Properties predicted by machine learning for possibly hypothetical materials (not calculations):

Calculations on a film of CaF2(111) on Cu(111), coincidence cell 3 with ML-r²SCAN+rVV10 (remark: this method failed a lab check) yield a W_sep of 0.63 J/m^2.